These calculated values have been blurred a little, so none is exact

approximate HSE run on B1 MgO, F incorporated on the O sublattice paired with a Mg vacancy defect finished: pairing energy ((F_{O}–Vac_{Mg})′ formed from F_{O}^{•} + Vac_{Mg}′′, positive = bound) = 1.39 eV
approximate HSE run on α-quartz GeO2, Y incorporated on the Ge sublattice paired with Y incorporated on the Ge sublattice (remark: Y_Ge–Y_Ge(-2) has rearranged away from the named sites; Y_Ge can rearrange into a lower defect) finished: pairing energy ((Y_{Ge}–Y_{Ge})′′ formed from Y_{Ge}′ + Y_{Ge}′, positive = bound) = 0.06 eV